crystal; space group; system; method; formation enthalpy [eV]
SnAu2Sr; No. 194; neutral Au-site vacancy, Au-rich; ML-r²SCAN; 0.69
CoTe3; No. 148; neutral Co-site vacancy, Co-rich; ML-r2SCAN+rVV10; 0.97